Be4SeTe3 [C2/m], (31-1) surface | ML-r2SCAN | VBM depth below vacuum: 5.58 eV